Ca2Pd4Bi3 (space group Cmce), (101) face / ML-RPBE / adsorption energy of H by RPBE: -0.1 eV